Estimated by a model fitted to DFT

Formula, Theory, Remark, Result
Bi(0001)/ScB12(111) junction, estimated r2SCAN+rVV10, -, work per unit area to separate the interface into two free surfaces 1.18 J m⁻²
Cu2CdGeSe4(001)/LaLuO3(100) junction, estimated r2SCAN+rVV10, -, work per unit area to separate the interface into two free surfaces 0.76 J m⁻²
Pnma PtGe(001) on Fm-3m HgF2(100), estimated r2SCAN+rVV10, this method failed a lab check: work of separation, work per unit area to separate the interface into two free surfaces 1.77 J m⁻²
Pnnm InS(100) on P4mm BaTiO3(100), estimated r2SCAN+rVV10, -, work per unit area to separate the interface into two free surfaces 0.71 J m⁻²
β-W(110)/PbSe(110) junction, estimated r2SCAN+rVV10, this method failed a lab check: work of separation, work per unit area to separate the interface into two free surfaces 2.23 J m⁻²
Ga(010)/Mg-ended MgB2(0001) (aluminium diboride type) stack, estimated r2SCAN+rVV10, "this method has passed no lab check, and failed one on pairs that react", reversible work per unit area to separate the interface into two free surfaces 2.09 J m⁻²
P4/nmm Ba2OTe(001) on Fm-3m Rb2PtCl6(100), estimated r2SCAN+rVV10, -, work per unit area to separate the interface into two free surfaces 0.27 J m⁻²
ScNi2(111)/SiO2(101) [I-42d] junction, estimated r2SCAN+rVV10, this method failed a lab check: work of separation, work per unit area to separate the interface into two free surfaces 3.27 J m⁻²